A fitted model's guesses for known or invented materials (not simulated directly).

formula  symmetry  system  functional  remark  result
tetragonal yttrium oxytelluride (Y2O2Te)  I4/mmm  (001) facet  ML-r2SCAN+rVV10  -  ionization potential 6.21 eV
SnGeSi2  I-42d  -  ML-DD-r2SCANH with spin-orbit coupling  -  predicted energy band gap 0.92 eV
N4Pt3Cd2  I4/mmm  -  ML-DFT (r2SCAN)  -  B0 174 GPa
orthorhombic nickel antimonate (NiSb2O6)  Pbcn  -  ML-r2SCAN+U  -  predicted energy band gap 1.83 eV
monoclinic niobium(V) oxide (Nb2O5)  C2/c  lithium in an interstitial position  ML-r2SCAN with HSE06 band edges  further charges may be stable  (1+/0) thermodynamic transition level above the valence band edge 3.82 eV
tetragonal TiPb9O11  P4  -  ML-r2SCAN, quasi-harmonic to first order  -  average linear CTE at room temperature (r2SCAN) 11.3 ppm/K
rhombohedral Pd3MgCaO8 (0001) surface  R-3m  -  an ML model of the study of adsorption in HSE06+D4 (starting from r2SCAN+rVV10's structures)  -  sulfur adsorption energy E_ads at the HSE06-D4 level 0.56 eV
RbAgMgSiO4  Pc  -  ML-DFT (r2SCAN)  -  predicted energy band gap 2.49 eV
t-ZrO2(100)/CaPtF6(01-12) interface  -  -  ML-r2SCAN+rVV10 with HSE06 band edges  -  valence band offset (ZrO2 relative to CaPtF6) 1.12 eV
orthorhombic WGa6ScN9  Pmn21  -  ML-DFT (r2SCAN)  -  mh* 2.12 m₀
Na3Tb2Br9  R-3c  (01-12) surface  ML-r2SCAN+rVV10  4f levels left out  ionization potential 7.40 eV
WB2 on AlN(000-1)  -  -  ML-r2SCAN with HSE06 band edges  this method failed a lab check  barrier height ΦBn 1.74 eV